According to ML-r2SCAN+rVV10 with HSE06 band edges, monolayer MoS2 on NbSe2 (remark: this method failed a lab check) has an electron barrier of 1.42 eV.
According to ML-r2SCAN+rVV10 with HSE06 band edges, monolayer HfS2 on HfSiS (remark: this method failed a lab check) has an electron barrier of 0.25 eV.